ML estimates for known or invented materials (not first-principles results)

monoclinic Ca6Li2O15Si4 (P2/c), substitutional Al impurity at the Si site
functional: ML-DFT-HSE06
remark: further charges may be stable
transition level below conduction band (+1/0): 6.37 eV

cubic barium fluoride (Fm-3m), substitutional Mn impurity at the Ba site
functional: ML-r²SCAN with HSE06 band edges
remark: further charges may be stable
transition level below conduction band (+1/0): 5.16 eV

DyBi2O4I (P4/mmm), Sn on Bi's site
functional: ML-r²SCAN with HSE06 band edges
remark: further charges may be stable; 4f levels left out
transition level below conduction band (+1/0): 1.25 eV

monoclinic As2Be (C2/c), substitutional Cr impurity at the As site
functional: ML-DFT-HSE06
remark: further charges may be stable
transition level below conduction band (+1/0): 1.15 eV

tetragonal cadmium diphosphide (I4_122), substitutional Ge impurity at the P site
functional: ML-DFT-HSE06
remark: further charges may be stable
transition level below conduction band (+1/0): 1.21 eV

orthorhombic BaCuSe3Y (Cmcm), substitutional F impurity at the Se site
functional: ML-DFT-HSE06
remark: further charges may be stable
transition level below conduction band (+1/0): 0.01 eV

orthorhombic S4Sc2Sr (Pnma), substitutional Zr impurity at the Sc site
functional: ML-DFT-HSE06
remark: further charges may be stable
transition level below conduction band (+1/0): 0.25 eV

BaYCuTe3 (Cmcm), N on Te's site
functional: ML-DFT-HSE06
remark: further charges may be stable
transition level below conduction band (+1/0): 1.25 eV